* TiFeCuAg2O6 (#9): ML-r2SCAN+U compression modulus 154 GPa
* a-Sr0.59Si0.28Ti0.13O1.41: ML-HSE06 hybrid DFT (remark: a learned potential made the glass) predicted band gap Eg including band-tail states 4.80 eV
* MgF2 (Pbcn), (101) surface, from the bulk band edges: ML-HSE06 hybrid DFT ionization potential 10.67 eV
* InAsSe3 (#12), As-site O (O(As)): ML-r2SCAN+rVV10 with HSE06 band edges (remark: further charges may be stable) donor level (+/0) above Ev 0.35 eV
* C13H12Cl2O5 (#4): ML-r2SCAN+rVV10 predicted E_gap 3.46 eV
* Cu5GeBiP3Se7 (#12): ML-r2SCAN meta-GGA ΔHf -0.18 eV/atom
* a-Zr0.5Al0.36La0.14O1.75: ML-r2SCAN+rVV10 (remark: a learned potential made the glass) tensile modulus 129 GPa
* a-Si0.6Zr0.26Y0.14O1.93: ML-r2SCAN+rVV10 (remark: a learned potential made the glass) formation energy E_f -3.25 eV/atom